| Compound | Theory | Shortest nearest-neighbour distance across the interface [Å] |
|---|---|---|
| P42/mnm RuO2(110) on I41/a CaWO4(001), fit 2 | ML-r2SCAN+rVV10 | 2.07 |
| cubic hafnium oxide (110)/hexagonal tantalum disilicide (10-10) interface | ML-r2SCAN+rVV10 | 1.83 |
| tetragonal BaCu2O2 (001)/hexagonal tungsten diselenide (0001) interface | ML-r2SCAN+rVV10 | 2.49 |
| cubic ThRh3 (110)/cubic aluminum antimonide (110) interface | ML-r2SCAN+rVV10 | 2.36 |
| trigonal tellurium (10-10)/hexagonal SrAg5 (0001) interface | ML-r2SCAN+rVV10 | 2.71 |
| P-62m Pd2Si(11-21) on P-4m2 AlInP2(001) [zincblende (100)] | ML-r2SCAN+rVV10 | 2.30 |
| rhombohedral sodium lutetium sulfide (0001)/monoclinic alumina (100) interface | ML-r2SCAN+rVV10 | 2.49 |
| cubic cobalt disilicide (111)/tetragonal Bi2OS2 (001) interface | ML-r2SCAN+rVV10 | 2.24 |
| rhombohedral germanium telluride (11-20)/orthorhombic magnesium heptaboride (011) interface | ML-r2SCAN+rVV10 | 2.10 |
| cubic zinc selenide (110)/hexagonal molybdenum ditelluride (0001) interface | ML-r2SCAN+rVV10 | 3.68 |
| Pm-3m PbTiO3(100) on I4/mmm SnF4(001) | ML-r2SCAN+rVV10 | 2.30 |
| hexagonal gallium nitride (11-20)/cubic barium fluoride (111) interface | ML-r2SCAN+rVV10 | 1.92 |
| tetragonal dimolybdenum nitride (100)/orthorhombic indium monosulfide (100) interface | ML-r2SCAN+rVV10 | 2.43 |
| rhombohedral bismuth selenide (0001)/tetragonal zinc fluoride (110) interface | ML-r2SCAN+rVV10 | 2.93 |
| trigonal lanthanum oxide (0001)/orthorhombic calcium zirconate (010) interface, lattice match 3 | ML-r2SCAN+rVV10 | 2.08 |
| 4H silicon carbide (11-20)/cubic magnesium oxide (100) interface, lattice match 2 | ML-r2SCAN+rVV10 | 1.78 |
| tetragonal barium titanate (100)/arsenic nitride (100) (Fm-3m) interface | ML-r2SCAN+rVV10 | 1.97 |
| Fm-3m Rh(100) on P63/mmc WS2(0001) | ML-r2SCAN+rVV10 | 2.31 |
| Pnma Ni2Si(100) on 4H SiC(11-20) | ML-r2SCAN+rVV10 | 1.89 |
| orthorhombic AlGaN2 (100) [wurtzite (11-20)]/cubic silicon (111) interface | ML-r2SCAN+rVV10 | 1.79 |
| monoclinic bismuth vanadate (11-1)/orthorhombic distrontium germanide (100) interface | ML-r2SCAN+rVV10 | 2.38 |
| hexagonal tungsten disulfide (0001)/rhombohedral silver thioarsenite (11-20) interface | ML-r2SCAN+rVV10 | 2.71 |
| orthorhombic BaPdS2 (010)/trigonal tellurium (10-10) interface | ML-r2SCAN+rVV10 | 2.93 |
| orthorhombic osmium diphosphide (010)/tetragonal copper indium diselenide (110) interface | ML-r2SCAN+rVV10 | 2.28 |
| cubic sodium chloride (100)/orthorhombic potassium trisulfide (010) interface | ML-r2SCAN+rVV10 | 2.85 |
| cubic titanium nitride (100)/rhombohedral lanthanum aluminate (10-14) interface | ML-r2SCAN+rVV10 | 1.98 |
| rhombohedral antimony (01-15)/orthorhombic zinc orthostannate (001) [spinel (100)] interface | ML-r2SCAN+rVV10 | 2.09 |
| orthorhombic FeAl3Si2 (100)/hexagonal titanium (10-10) interface, lattice match 2 | ML-r2SCAN+rVV10 | 2.50 |
| tetragonal potassium azide (100)/hexagonal lithium phosphide (0001) interface | ML-r2SCAN+rVV10 | 2.03 |
| I41/amd TiO2(112) on P3121 Te(10-10) | ML-r2SCAN+rVV10 | 2.91 |
| cubic CuAu3 (110)/cubic scandium antimonide (100) interface | ML-r2SCAN+rVV10 | 2.62 |
| P-6m2 InSe(0001) on P42/mnm SnO2(110) | ML-r2SCAN+rVV10 | 2.97 |